Task: estimate the ML-r2SCAN+rVV10 result for cubic PtAl (110) deposited on cubic C (110) (remark: this method failed a lab check).
Answer: work of separation 3.63 J/m²

Task: estimate the ML-DFT-r2SCAN result for C18InScSi17Ta35 (space group P3m1).
Answer: bulk modulus 229 GPa

Q: What does ML-r2SCAN+rVV10 give for amorphous tantalum silicon aluminum titanium oxide (Ta0.44Si0.26Al0.23Ti0.07O2.105) (remark: a learned potential made the glass)?
A: The density is 5.09 g/cm³.

Q: What does ML-r2SCAN+rVV10 give for BL TaFe2Te3 (remark: this method failed a lab check)?
A: The work of separation is 0.340 J/m².

Task: estimate the ML-RPBE result for a (10-14)-oriented surface of palladium tantalum carbide (PdTaC2) (space group R-3m).
Answer: adsorption energy of H by RPBE -0.27 eV

Task: estimate the ML-r2SCAN+rVV10 result for a neutral vacancy on the indium sublattice (VIn) in CdInPS (space group P3m1) (In-rich growth conditions).
Answer: defect formation energy 4.57 eV

Task: estimate the ML-r2SCAN+rVV10 result for potassium silver vanadium telluride (K2AgVTe4) (space group I-42m).
Answer: mean electron mass 1.12 m_e

Task: estimate the ML-r2SCAN+rVV10 result for hexagonal WSe2 (0001) deposited on orthorhombic Ag2BaSnSe4 (001) (remark: this method failed a lab check).
Answer: work of separation 0.22 J/m²

Task: estimate the ML-r2SCAN+rVV10 result for P3121 Te(10-10) on F-43m AlAs(110) (remark: this method failed a lab check).
Answer: work of separation 0.50 J/m²

Q: What does ML-r2SCAN+D4 give for tantalum vanadium selenide (Ta4VSe2) (space group I4/mmm)?
A: The estimated band gap is 0.00 eV.

Q: What does ML-r2SCAN+rVV10 with HSE06 band edges give for Fm-3m VN(100) on R-3m RbNdTe2(10-11) (remark: this method failed a lab check; 4f levels left out)?
A: The electron barrier is 0.41 eV.

Q: What does ML-r2SCAN+rVV10 give for amorphous Zr31.2La4.3O56.2N8.4 (remark: a learned potential made the glass)?
A: The density is 5.62 g/cm³.